| crystal | space group | method | modulus of rigidity (G) [GPa] |
|---|---|---|---|
| IrPd2Ru6Pt6W | Cm | ML-r2SCAN | 138 |
| CrRu$_{3}$Al$_{2}$ intermetallic | #65 | ML-r2SCAN | 127 |
| SrVS3Br | Pnma | ML-r2SCAN+rVV10 | 16.3 |
| ordered W$_{0.5}$Mo$_{0.5}$Se$_{1.5}$S$_{0.5}$ | #156 | ML-r2SCAN+rVV10 | 38.4 |